These calculated values have been blurred a little, so none is exact

When a pair made of a H interstitial defect and a Zn substitutional on Cu in cuprite (cuprous oxide) is calculated with approximate hybrid DFT (HSE06), the transition level above valence band (+1/0) is 0.81 eV.
When a pair made of a H interstitial defect and a Zr substitutional on Al in corundum (alumina) is calculated with approximate hybrid DFT (HSE06), the transition level above valence band (+2/0) is 4.01 eV.
When Ag diffusing interstitially in bulk 2H-molybdenum disulfide (singly positive) is calculated with approximate DFT (r2SCAN), the migration barrier (within the (0 0 1) plane) is 0.34 eV.
When C on N's site next to C on N's site in h-BN [P63/mmc] is calculated with approximate hybrid DFT (HSE06), the transition level below conduction band (-1/-2) is 1.45 eV.
When a pair made of a N substitutional on O and an Al substitutional on In in bixbyite indium oxide [#206] is calculated with approximate hybrid DFT (HSE06), the transition level above valence band (0/-1) is 2.28 eV.
We ran approximate hybrid DFT (HSE06) on Al on Si's site next to a vacancy of Si in diamond cubic Si [Fd-3m] and found that its binding energy (positive if they attract) (between neutral defects) is 1.25 eV.
We ran approximate hybrid DFT (HSE06) on a pair made of a N interstitial defect and a S substitutional on O in m-hafnium oxide (remark: S_O–N_i(+5) can rearrange into a lower defect; S_O–N_i(+5) may not be converged; S_O–N_i(+3) can rearrange into a lower defect; S_O–N_i can rearrange into a lower defect; a level of S_O–N_i may be missing) and found that its transition level above valence band (+5/+3) is 1.17 eV.
We ran approximate DFT (r2SCAN) on vanadium diffusing interstitially in rhombohedral lithium tantalate (doubly positive, unpaired electrons: 3) and found that its migration barrier (in all three dimensions) is 2.75 eV.
When a pair made of a vacant O site and a vacant O site in HZO [#7] (ordered alloy structure) is calculated with approximate hybrid DFT (HSE06), the transition level below conduction band (-2/-4) is 0.43 eV.
When Co diffusing interstitially in zinc-blende ZnS (singly positive, unpaired electrons: 2) is calculated with approximate DFT (r2SCAN), the migration barrier (in all three dimensions) is 0.33 eV.
When a pair made of a H interstitial defect and a Ga substitutional on Cd in zinc-blende cadmium telluride [#216] is calculated with approximate hybrid DFT (HSE06), the binding energy (positive if they attract) (Fermi level at the valence band's top) is 0 eV.
We ran approximate hybrid DFT (HSE06) on a pair made of interstitial N and an As substitutional on N in hexagonal gallium nitride (remark: As_N–N_i(-1) is lower with its parts further apart) and found that its transition level above valence band (0/-1) is 2.42 eV.
We ran approximate hybrid DFT (HSE06) on a pair made of a Mg substitutional on Zr and a C substitutional on O in m-zirconia and found that its binding energy (positive if they attract) (Fermi level at mid-gap) is 3.3 eV.
We ran approximate hybrid DFT (HSE06) on Ti on Ga's site next to interstitial O in β-Ga2O3 [C2/m] and found that its binding energy (positive if they attract) (Fermi level at the host's own trapped hole's level) is -0.53 eV.
When a pair made of interstitial N and an Y substitutional on Al in w-aluminum nitride is calculated with approximate hybrid DFT (HSE06), the transition level above valence band (-1/-3) is 4.99 eV.
When a pair made of an O interstitial defect and a P substitutional on Si in zinc-blende SiGe (ordered alloy structure) is calculated with approximate hybrid DFT (HSE06) (remark: P_Si–O_i(+1) can rearrange into a lower defect; P_Si(+1) can rearrange into a lower defect), the binding energy (positive if they attract) (P_Si(+1) + O_i(0) → P_Si–O_i(+1)) is -0.09 eV.
When a pair made of a F interstitial defect and a S substitutional on O in alpha-quartz silica [#154] is calculated with approximate hybrid DFT (HSE06) (remark: F_i can rearrange into a lower defect), the binding energy (positive if they attract) (S_O(0) + F_i(-1) → S_O–F_i(-1)) is 0.52 eV.
When In on Sn's site next to In on Sn's site in rutile SnO2 [P42/mnm] is calculated with approximate hybrid DFT (HSE06), the transition level above valence band (-1/-2) is 0.95 eV.
We ran approximate hybrid DFT (HSE06) on a pair made of a vacant Se site and a N substitutional on Se in zinc-blende ZnSe and found that its binding energy (positive if they attract) (N_Se(-1) + v_Se(+2) → N_Se–v_Se(+1)) is 1.05 eV.
When Si migration by the interstitial mechanism in GaAs [F-43m] (zinc-blende, charge +2) is calculated with approximate DFT (r2SCAN), the migration barrier (in all three dimensions) is 1.47 eV.
We ran approximate hybrid DFT (HSE06) on Hf on In's site next to Zn on Ga's site in InGaZnO4 [P2/m] (an ordered alloy) and found that its binding energy (positive if they attract) (between neutral defects) is 2.64 eV.
We ran approximate hybrid DFT (HSE06) on a pair made of a H interstitial defect and substitutional Mg in diamond (carbon) and found that its binding energy (positive if they attract) (Fermi level at the conduction band's bottom) is -0.28 eV.
We ran approximate hybrid DFT (HSE06) on a pair made of a vacant O site and a Hf substitutional on Ge in hexagonal germanium dioxide and found that its transition level above valence band (+2/0) is 3.36 eV.
We ran approximate DFT (r2SCAN) on migration of the Ti_Ta–Va_Ta pair in WC-type tantalum nitride and found that its migration barrier (within the (0 0 1) plane) is 3.96 eV.